trigonal WZrBaO6 (space group P-31c), migration of the barium interstitial, ion charge: 2, path: the easiest / ML-HSE06 on a learned potential's paths / activation energy for migration: 0.75 eV